formula	method	remark	result
cubic Ho2O3(110) on a rhombohedral CuRhO2(10-14) substrate	ML-r2SCAN+rVV10	this method failed a lab check	separation work 1.85 J/m^2
fcc Cu(100)/rhombohedral Ba3As2O8(0001) interface	ML-r2SCAN+rVV10 with HSE06 band edges	this method failed a lab check	n-type SBH 2.84 eV